Approximate values from a learned model for real and hypothetical materials (not calculations).

When rhombohedral Th2H2TeS2 in R-3m, No. 166 is calculated with ML-r2SCAN+rVV10, the predicted E_g is 2.6 eV.
When amorphous silicon magnesium oxide (Mg/(Si+Mg) = 0.23) is calculated with ML-HSE06 hybrid DFT (remark: a learned potential made the glass), the predicted band gap including tail states is 5.6 eV.
We ran ML-r2SCAN meta-GGA on cubic Y16Ru15Sn in Fm-3m, No. 225 and found that its predicted E_g is 0.0 eV.
We ran ML-r2SCAN+U on trigonal CuCoCrO6 in P-31c, No. 163 and found that its electron effective mass is 3 m₀.
When AlGaN2(0001) with a Hf3Ge2 overlayer is calculated with ML-r2SCAN with HSE06 band edges (remark: this method failed a lab check), the E_c − E_F at the interface is 0.9 eV.
When orthorhombic lithium praseodymium tungstate in Pca2_1, No. 29 is calculated with ML-r2SCAN meta-GGA, the heat of formation is -2.7 eV/atom.
We ran ML-r2SCAN meta-GGA on a (21-31) slab of hexagonal YAgCdF6 in P-6, No. 174 (from the bulk band edges) and found that its ionisation energy is 6.9 eV.
We ran ML-r2SCAN meta-GGA on a (001) slab of monoclinic CuNb13O33 in C2/m, No. 12 (from the bulk band edges) and found that its ionisation energy is 6.5 eV.